ScFe2SiBi in I4mm by ML-DFT-r2SCAN → reflectivity for light of wavelength 550 nm 48.7 %